a-Si25Ti44Se31
functional: ML-r2SCAN+rVV10
remark: a learned potential made the glass
gravimetric density: 4.35 g/cm³

a-Si0.61Ba0.25Y0.14O1.264N0.277
functional: ML-r2SCAN+rVV10
remark: a learned potential made the glass
gravimetric density: 3.88 g/cm³

amorphous Cu52Hf36Si12 oxide
functional: ML-r2SCAN+rVV10
remark: a learned potential made the glass
gravimetric density: 7.01 g/cm³

amorphous B64Zn24Al6Sn6 oxide
functional: ML-r2SCAN+rVV10
remark: a learned potential made the glass
gravimetric density: 3.23 g/cm³

a-Al0.57Si0.39Y0.04O0.901N0.529
functional: ML-r2SCAN+rVV10
remark: a learned potential made the glass
gravimetric density: 3.10 g/cm³

amorphous Si9Sb3Te88
functional: ML-r2SCAN+rVV10
remark: a learned potential made the glass
gravimetric density: 5.41 g/cm³

amorphous 83.2SiO2–8.1Al2O3–8.6ZnO (mol%)
functional: ML-r2SCAN+rVV10
remark: a learned potential made the glass
gravimetric density: 2.43 g/cm³

a-Mo32Si45Y23
functional: ML-r²SCAN
remark: a learned potential made the glass
gravimetric density: 5.82 g/cm³

amorphous Se53Te47
functional: ML-r2SCAN+rVV10
remark: a learned potential made the glass
gravimetric density: 5.11 g/cm³

amorphous 77.3WO3–19.6La2O3–3.1B2O3 (mol%)
functional: ML-r2SCAN+rVV10
remark: a learned potential made the glass
gravimetric density: 5.95 g/cm³

a-Sb38Te14Se48
functional: ML-r2SCAN+rVV10
remark: a learned potential made the glass
gravimetric density: 5.34 g/cm³

amorphous 65.2SnO2–12.4Ga2O3–22.5ZnO (mol%)
functional: ML-r2SCAN+rVV10
remark: a learned potential made the glass
gravimetric density: 6.23 g/cm³

amorphous P66Si22In12 oxide
functional: ML-r2SCAN+rVV10
remark: a learned potential made the glass
gravimetric density: 2.83 g/cm³

W58Sr31Co11 metallic glass
functional: ML-r²SCAN
remark: a learned potential made the glass
gravimetric density: 9.58 g/cm³

amorphous Hf55Zr24La21 oxide
functional: ML-r2SCAN+rVV10
remark: a learned potential made the glass
gravimetric density: 7.77 g/cm³

amorphous 82.5ZrO2–13La2O3–4.5BaO (mol%)
functional: ML-r2SCAN+rVV10
remark: a learned potential made the glass
gravimetric density: 5.65 g/cm³

amorphous In82Sb12Sn6 oxide
functional: ML-r2SCAN+rVV10
remark: a learned potential made the glass
gravimetric density: 6.79 g/cm³

amorphous Hf33Si26Ta24Nb17 oxide
functional: ML-r2SCAN+rVV10
remark: a learned potential made the glass
gravimetric density: 6.04 g/cm³

amorphous 33.3Ta2O5–34.7SiO2–32SrO (mol%)
functional: ML-r2SCAN+rVV10
remark: a learned potential made the glass
gravimetric density: 5.80 g/cm³

amorphous 73.3PbO–14.7TiO2–4.7La2O3–7.3WO3 (mol%)
functional: ML-r2SCAN+rVV10
remark: a learned potential made the glass
gravimetric density: 7.55 g/cm³

a-Si0.58B0.21Ca0.21O0.333N0.901
functional: ML-r2SCAN+rVV10
remark: a learned potential made the glass
gravimetric density: 2.77 g/cm³

amorphous B41Hf33Al26 oxide
functional: ML-r2SCAN+rVV10
remark: a learned potential made the glass
gravimetric density: 5.22 g/cm³

amorphous Al43P38Hf19 oxide
functional: ML-r2SCAN+rVV10
remark: a learned potential made the glass
gravimetric density: 3.89 g/cm³

amorphous 42Nb2O5–36Ta2O5–22La2O3 (mol%)
functional: ML-r2SCAN+rVV10
remark: a learned potential made the glass
gravimetric density: 6.04 g/cm³

a-Ge52Se48
functional: ML-r2SCAN+rVV10
remark: a learned potential made the glass
gravimetric density: 4.80 g/cm³

amorphous Al64Si19Ca17 oxide
functional: ML-r2SCAN+rVV10
remark: a learned potential made the glass
gravimetric density: 2.89 g/cm³

Fe59B12Ni22C7 metallic glass
functional: ML-r²SCAN
remark: a learned potential made the glass
gravimetric density: 7.63 g/cm³

W52Pd40Ni8 metallic glass
functional: ML-r²SCAN
remark: a learned potential made the glass
gravimetric density: 15.40 g/cm³

amorphous Zr46Ti38Ta16 oxide
functional: ML-r2SCAN+rVV10
remark: a learned potential made the glass
gravimetric density: 5.44 g/cm³

Ni47Fe34B14Ga5 metallic glass
functional: ML-r²SCAN
remark: a learned potential made the glass
gravimetric density: 8.08 g/cm³

amorphous As25Te21S38Se16
functional: ML-r2SCAN+rVV10
remark: a learned potential made the glass
gravimetric density: 4.01 g/cm³

amorphous Ga16As9Se75
functional: ML-r2SCAN+rVV10
remark: a learned potential made the glass
gravimetric density: 4.45 g/cm³